However they are worded, all statements below give machine-learned estimates of the named method's results, not calculations or measurements. Some random noise has been added.

Result for the H_S substitutional defect and an added Ag atom on top of the layer on neighbouring sites in monolayer WS2, estimated HSE06 level, neutral-state binding energy: about 2.0 eV.
What does estimated HSE06 give for the pair binding strength (energy by which the neutral pair lies below its separate neutral constituents) of the first-neighbour pair formed by H at a site normally held by N and As at a site normally held by N in Si3N4? about 1.1 eV.
Our estimated HSE06 estimate of the overall binding energy for a vacancy whose nearest neighbours include four Al in Si (Fd-3m) (remark: all defects neutral) is 4.7 eV.
Density functional theory with estimated HSE06 puts the pair binding energy for a pair of adjacent defects in bixbyite In2O3 comprising Ni substituting for In and Sc substituting for In (remark: all defects neutral) at about 0.0 eV.
Estimated best-site segregation energy for substitutional Ga on the Si site at the buried interface of IrSi (MnP type)-covered Si(110) (remark: an idealized interface) (estimated r2SCAN): -1.1 eV.
With the estimated r2SCAN functional, the segregation energy (energy change on moving the dopant from inside the semiconductor to its most stable interface site) for one P atom in place of a host Si atom located at the Si(111)/Pd2Ge boundary (remark: an idealized interface) works out to -0.86 eV.
With the estimated HSE06 functional, the defect-defect binding energy for germanium containing a single Na interstitial and one Zn atom in an interstitial position as nearest neighbours (remark: all defects neutral) works out to 1.1 eV.
